A fitted model's guesses:

We ran ML-r²SCAN on TiRh3Al2 (space group C2/m, monoclinic) and found that its ΔEf is -1.04 eV atom⁻¹.

When YAlCo2 (space group R-3m, rhombohedral) is calculated with ML-r²SCAN, the ΔEf is -0.25 eV atom⁻¹.

When FeAl15Ge16O48 (space group P312) is calculated with ML-r²SCAN, the ΔEf is -2.40 eV atom⁻¹.

We ran ML-r²SCAN on Ti8C2Pb (space group Cmm2, orthorhombic) and found that its ΔEf is -0.38 eV atom⁻¹.